Estimates, from a fitted model

Columns: ML-estimated enthalpy of formation ΔH_f [eV/atom]; ML-estimated melting point [kelvin]; ML-estimated coefficient of thermal conductivity [W/mK]; ML-estimated Young's modulus E [GPa]; ML-estimated bulk modulus K [gigapascals]
Gd2Fe -0.05 1088 4.8 48 42.3
GdZn₃P₃ -0.75 1531 3.4 110 73
Ag2TeO4 -0.75 982 1.5 46 80
VNa₃O₄ -2.3 1215 2.6 61 47.4
O₆Ti₂Zr -3.4 2164 3.5 230 173
TmClS -2.5 1577 3.6 48 30.7
GdRh3 -0.51 1838 21 160 154
Mg₀.₇₄Zn₀.₂₆S -1.5 1739 5.9 62 64